Zn in Pt at 600 K | ML-r2SCAN | segregation free energy at grain boundaries (ΔF_seg): 0.0 eV
solid solution of tantalum in palladium at a temperature of 900 K | ML-r2SCAN | segregation free energy at grain boundaries (ΔF_seg): 0.0 eV
solid solution of platinum in gold at a temperature of 900 K | ML-r2SCAN | segregation free energy at grain boundaries (ΔF_seg): -0.1 eV
solid solution of cadmium in iridium at a temperature of 550 K | ML-r2SCAN | segregation free energy at grain boundaries (ΔF_seg): -0.8 eV
solid solution of zirconium in ruthenium at a temperature of 700 K | ML-r2SCAN | segregation free energy at grain boundaries (ΔF_seg): -0.6 eV
solid solution of iridium in ruthenium at a temperature of 650 K | ML-r2SCAN | segregation free energy at grain boundaries (ΔF_seg): -0.2 eV
Al in Pd at 450 K | ML-r2SCAN | segregation free energy at grain boundaries (ΔF_seg): -0.2 eV
Cd in Mo at 450 K | ML-r2SCAN | segregation free energy at grain boundaries (ΔF_seg): -1.0 eV